Output of a DFT surrogate for known or invented materials (not first-principles results).

## CuHo₃Se₇Si (P6₃, No. 173)
ML-r²SCAN results
c-axis hole mass m_h,c: 3.0 m_0

## Al₂BaO₆Te (P1̄, No. 2)
ML-r²SCAN results
c-axis hole mass m_h,c: 4.4 m_0

## O₇Pr₆Se₃Sn (I4/mmm, No. 139)
ML-r²SCAN results
c-axis hole mass m_h,c: 5.1 m_0

## Al₅Ge₆N₁₅Ti₄ (C2, No. 5)
ML-r²SCAN results
c-axis hole mass m_h,c: 2.63 m_0

## Br₄H₂SbSe₂Sr₄Tl (I4/mmm, No. 139)
ML-r²SCAN+rVV10 results
c-axis hole mass m_h,c: 4.5 m_0

## francium palladium fluoride Fr₂PdF₄ (P4/mmm, No. 123)
ML-r²SCAN results
c-axis hole mass m_h,c: 7.8 m_0

## lithium barium protactinium sulfide LiBaPaS₄ (I4mm, No. 107)
ML-r²SCAN+rVV10 results
c-axis hole mass m_h,c: 1.42 m_0

## BaSn2S3 (P41212)
ML-r²SCAN results
c-axis hole mass m_h,c: 0.68 m_0